Surrogate-model predictions

{"compound": "C2/c Al2Ge2O7(11-1) on Fm-3m LiBr(110)", "method": "estimated r2SCAN+rVV10", "work of separation [J/m²]": 0.6}
{"compound": "F-43m GaP(110) on P-43m Cu3NbS4(110)", "method": "estimated r2SCAN+rVV10", "work of separation [J/m²]": 0.95}
{"compound": "Fe (100)/KGa3 (112) junction", "method": "estimated r2SCAN+rVV10", "remark": "this method failed a lab check: work of separation", "work of separation [J/m²]": 2.28}
{"compound": "NbSi2 (11−21) covered by Ni (111)", "method": "estimated r2SCAN+rVV10", "remark": "this method has passed no lab check, and failed one on pairs that react", "work of separation [J/m²]": 4.41}